Every entry in this file is a machine-learned estimate of what the listed functional would return, not a calculated or measured result. Some random noise has been added.

[surrogate r2SCAN meta-GGA] The interfacial work of separation for Sb(0001) bonded to Mo-ended SrMoO3(001) with 2.43 ML of phosphorus in between (remark: not checked against measurements) is about 0.3 J m⁻².
For reference, the surrogate r2SCAN meta-GGA relaxed film-substrate work of separation for CoAl(110) in contact with WSi-ended W5Si3(110) across an interface containing 3/4 ML of fluorine (remark: not checked against measurements) is 0.73 J m⁻².
Our surrogate r2SCAN meta-GGA estimate of the work of separation (relaxed, with the impurity staying on whichever surface gives the lower energy) for Mo(110) on tetragonal zirconia-structured ZrO2(101) with 0.90 ML of hydrogen between them (remark: not checked against measurements) is about 0.1 J m⁻².
Property: work of separation (relaxed, with the impurity staying on whichever surface gives the lower energy); system: Au(111) on Pt-ended PtCoO2(0001) with boron at 3/4 monolayer coverage trapped beneath the film (remark: not checked against measurements); surrogate r2SCAN meta-GGA value: 1.84 J m⁻².
Here the work of separation for V(110) bonded to K-ended KMgF3(001) with 1/2 ML of carbon in between (remark: not checked against measurements) is given by surrogate r2SCAN meta-GGA as 0.6 J m⁻².
Property: impurity-modified work of separation; system: W2C(111) coated with Sn(100), with oxygen at a dose of 4.1e14 cm^-2 at the boundary (remark: this method has passed no lab check, and failed one on pairs that react); surrogate r²SCAN+rVV10 value: 1.4 J m⁻².
The surrogate r2SCAN meta-GGA number for the relaxed work of separation (cost per unit area of detaching the film, with the impurity on the more favourable face) of a film of Al3Sc(111) on WSi2(001) with a sheet density of 9.7e14 zirconium atoms per cm² at the interface (remark: not checked against measurements) is 2.9 J m⁻².
Property: relaxed adhesion energy (work per area to split the interface, minimized over which surface keeps the impurity); system: an interface holding 6.2 atoms/nm² of zirconium between Ru(0001) and Zr-ended CaZrO3(010) (remark: this method failed a lab check: a work of adhesion's change between two substrates); surrogate r²SCAN+rVV10 value: 3.0 J m⁻².
In the surrogate r2SCAN meta-GGA description of Na(110) in contact with B-ended MoB2(0001) across an interface containing 8.5e14 atoms/cm² of boron (remark: not checked against measurements), the relaxed film-substrate work of separation is about 1.4 J m⁻².
Surrogate r²SCAN+rVV10 | Ag(111)/MgAl2O4(001) with oxygen impurities at 1.4e15 cm⁻² between film and substrate (remark: this method failed a lab check: a work of adhesion's change between two substrates) | relaxed work of separation | 0.5 J m⁻²
What does surrogate r2SCAN meta-GGA give for the film-substrate work of separation (including relaxation, with the impurity remaining on the surface where it is more stable) of the Fe(110)-on-Pd-ended PdCoO2(0001) interface carrying fluorine impurities at 5.8e14 cm⁻² (remark: not checked against measurements)? 1.99 J m⁻².
The surrogate r²SCAN+rVV10 functional places the work of adhesion (energy per area to part the interface into relaxed surfaces, leaving the impurity where the energy is lower) for RuO2(101) coated with Au(111), with 7.2e14 atoms/cm² of hydrogen at the boundary (remark: this method has passed no lab check, and failed one on pairs that react) at 0.8 J m⁻².
At the surrogate r2SCAN meta-GGA level, the relaxed adhesion energy (work per area to split the interface, minimized over which surface keeps the impurity) for Ru(0001) on Zr-ended ZrB2(0001) with chromium impurities at 5.1e14 cm⁻² where the two meet (remark: not checked against measurements) is about 3.4 J m⁻².
For Pt(001) on Hf-ended SrHfO3(010) with 12.0 atoms/nm² of zirconium between them (remark: not checked against measurements), surrogate r2SCAN meta-GGA gives the work of separation after relaxation as 1.8 J m⁻².
Based on surrogate r2SCAN meta-GGA, the interfacial work of separation for MoSi2(001) coated with TiN(001), with 2.4e14 chromium atoms per square centimetre at the boundary (remark: not checked against measurements) is estimated at about 1.5 J m⁻².
